Output of a DFT surrogate:

Within ML-r2SCAN+rVV10, I4/mcm TiSb2(101) on Pm-3m CoAl(110) (remark: this method failed a lab check) is found to have a work of separation of 2.49 J/m².
α-FeSi2 on AlGaN2(0001) was studied in ML-r2SCAN with HSE06 band edges (remark: this method failed a lab check), where its electron barrier equals 1.53 eV.